Predictions of a model fitted to DFT for known or invented materials.

KBaSbO4 in I4mm / ML-r²SCAN shifted to the HSE06 gap / refractive index at 589 nm (along c): 1.89
Tl2SrCoF6 in I4/mmm / ML-r²SCAN shifted to the HSE06 gap / refractive index at 589 nm (along c): 1.74
Cs3Zr2Br9 in Cmc21 / ML-r²SCAN+U+rVV10 shifted to the HSE06 gap / refractive index at 589 nm (along c): 1.90
KYMgCl6 in P-31c / ML-r²SCAN+rVV10 shifted to the HSE06 gap / refractive index at 589 nm (along c): 1.65
Ba3NiSb2O9 in P-3m1 / ML-r²SCAN+U shifted to the HSE06 gap / refractive index at 589 nm (along c): 2.14
Rb6Ni9As2S15 in P-1 / ML-r²SCAN+rVV10 shifted to the HSE06 gap / refractive index at 589 nm (along c): 2.65
Cs3PrZnCd2S6 in Cmcm / ML-r²SCAN+rVV10 shifted to the HSE06 gap / refractive index at 589 nm (along c): 2.26
FrGaSnS3 in P-1 / ML-r²SCAN+rVV10 shifted to the HSE06 gap / refractive index at 589 nm (along c): 2.46
Rb2ReCl8 in Pnma / ML-r²SCAN shifted to the HSE06 gap / refractive index at 589 nm (along c): 2.13
CeBrCl2 in P21/m / ML-r²SCAN+U+rVV10 shifted to the HSE06 gap / refractive index at 589 nm (along c): 1.85
C2Br6 in Pnma / ML-r²SCAN+rVV10 shifted to the HSE06 gap / refractive index at 589 nm (along c): 1.94
LiCd2GaS4 in I-42m / ML-r²SCAN+rVV10 shifted to the HSE06 gap / refractive index at 589 nm (along c): 2.32